# Properties predicted by machine learning for materials that may not exist (not simulated directly)

| formula | symmetry | system | functional | remark | transition level above valence band (+1/0) [eV] |
|---|---|---|---|---|---|
| InSiTe$_3$ | P$\bar{3}$1m | fluorine on the tellurium site | ML-DD-RSH-CAM | further charges may be stable | 1.04 |